# Estimates from a network trained on simulations for real and hypothetical materials (not calculations)

ML-r²SCAN run on Ga1 Ge3 Se9 Ti2 (space group #227) finished: ω_p = 1.43 eV